These calculated values have been blurred a little, so none is exact.

Here the solute segregation energy ΔE_seg referenced to a bulk-like site in Si for interstitial oxygen at the interface of germanium grown on (111)-oriented silicon (1.95×10¹⁴ cm⁻²) is given by approximate r²SCAN as about 0.00 eV.
We consider oxygen-site nitrogen neighboring an oxygen-site vacancy (N_O–V_O) in magnesium oxide (Fm-3m), for which the approximate r²SCAN (-1/0) level relative to the valence band maximum is about 4.10 eV.
For interstitial chlorine at the interface of Si0.5Ge0.5 grown on (111)-oriented silicon (1.95×10¹⁴ cm⁻²) (remark: the alloy is an ordered stand-in), we find the approximate HSE06 ΔE (main interface site → interfacial interstitial site) to be -0.02 eV.
The approximate r²SCAN solute-vacancy binding energy (positive when binding is favorable) for diffusion of the Zn_Ni-V_Ni complex in fcc nickel is 0.1 eV.
[approximate r²SCAN] The diffusivity activation energy E_A for Cr migration by the vacancy mechanism in Cu (Fm-3m, fcc, on Cu's site, paired with a vacancy of Cu) is 2.23 eV.
Turning to the KYS2(0001)/c-BN(110) interface, the approximate r²SCAN+rVV10 with HSE06 band edges valence-band offset (film minus the substrate) amounts to about 3.67 eV.
